Rough figures, taken from calculations and perturbed at random.

Using approximate r2SCAN, we find that the ΔE_seg (GaAs bulk → interface) for substitutional Sb on the As site at the In0.25Ga0.75As/GaAs(001) interface (1.56 × 10¹⁴ atoms per square centimeter) is 0.0 eV.
Note that the approximate r2SCAN energy change on moving the impurity from bulk silicon to the interface for the Si/Si0.75Ge0.25(001) heterostructure with As replacing an interfacial Ge or Si atom (0.83 × 10¹⁴ atoms per square centimeter) (remark: the alloy is an ordered stand-in) is 0.06 eV.
For a system consisting of the Sn_Hf–La_Hf complex in monoclinic hafnium dioxide, the approximate HSE06 (0/1−) thermodynamic transition level below the conduction band edge is 4.46 eV.
The approximate r2SCAN with HSE06 band edges result for the Schottky barrier to the valence band of the OsRu–a-HfSiO4 interface (remark: a learned potential made the glass; doubtful) is 4.09 eV.
